Crystal; Symmetry; Method; Debye velocity [km/s]
ScZr₂Pd₃; P4/mmm; ML-r2SCAN; 2.03
Ba₃Pt₄P₄; C2/m; ML-r2SCAN; 2.35
NbBiO4; P-1; ML-r2SCAN; 2.87
OMo₂PtN; P4/mmm; ML-r2SCAN; 3.87
Sc₃RuBi₃Sn₂; P-62m; ML-r2SCAN; 1.84
BaCaCdP₂; Cmc2₁; ML-r2SCAN+rVV10; 3.01
Y3CuZn3Sn2; P-62m; ML-r2SCAN; 2.92
PtAu₅; C2/m; ML-r2SCAN; 1.31
Zn2VB2; P4/mbm; ML-r2SCAN; 4.58
Y₃Zn₂Al₄; C2/m; ML-r2SCAN; 4.08
Rb₃LiMo₂O₈; P-1; ML-r2SCAN; 2.00
HoCo2Si2; I4/mmm; ML-r2SCAN+rVV10; 4.12
SmTiO₂N; P2₁; ML-r2SCAN; 4.35
Y4Cu2RuZn; R-3m; ML-r2SCAN; 2.63
Sc₃HfB; P1; ML-r2SCAN; 3.32
ScMn₃Si; P4/nmm; ML-r2SCAN; 3.79
Ba₂SnSbAs; P2₁/m; ML-r2SCAN+rVV10; 1.44
Sc8P3NS4; R-3m; ML-r2SCAN; 5.15
Ti₅InFeSi₃Pd; R-3m; ML-r2SCAN; 3.56
Mg₂Al₃Ga₈Pt₃; P4/mmm; ML-r2SCAN; 2.09
ScZr₂Ru; Immm; ML-r2SCAN; 3.41
PdCoIrS₄; Imma; ML-r2SCAN; 2.30
Ag₂HgGeTe₂S₂; Fmm2; ML-r2SCAN+rVV10; 1.63
La₄Mn₂O₇; P2₁/c; ML-r2SCAN+U; 3.23
Mg₂Zn₂TeSeO₂; Cm; ML-r2SCAN; 2.77
YRh₄Ga₆; P-6m2; ML-r2SCAN; 2.32
Sc₂AgGa; Fm-3m; ML-r2SCAN; 3.06
CaC (calcium monocarbide); P6₃/mmc; ML-r2SCAN; 3.53
PdO2; C2/m; ML-r2SCAN+rVV10; 2.90
CaAg₂PdF₆; C2/m; ML-r2SCAN; 1.91
Ti3TaSn2; P-3m1; ML-r2SCAN; 2.94
Y₃CoPt₂Sn₃; P-62m; ML-r2SCAN; 2.76